Neural-network predictions (not first-principles results):

With ML-HSE06, we obtain for ZnSiP2O8 (C2/m) a clamped-ion dielectric permittivity ε(∞) of 2.79.
With ML-r2SCAN, we obtain for tantalum pentoxide (C2/c) a clamped-ion dielectric permittivity ε(∞) of 5.06.
Calculations on lithium terbium tetraphosphate (C2/c) with ML-r²SCAN and HSE06 yield a clamped-ion dielectric permittivity ε(∞) of 2.56.
Calculations on PbCa3Si2O9 (Fddd) with ML-r2SCAN yield a clamped-ion dielectric permittivity ε(∞) of 3.33.
With ML-HSE06, we obtain for Ba3CoO4 (I4/mmm) a clamped-ion dielectric permittivity ε(∞) of 4.04.
Calculations on ZnBiCsSe3 (Cmcm) with ML-r²SCAN and r²SCAN+rVV10 yield a clamped-ion dielectric permittivity ε(∞) of 7.87.
With ML-HSE06, we obtain for Be5O2N2 (P6_3/mmc) a clamped-ion dielectric permittivity ε(∞) of 3.56.
Calculations on PaRb2CsO4 (C2/m) with ML-HSE06 yield a clamped-ion dielectric permittivity ε(∞) of 3.20.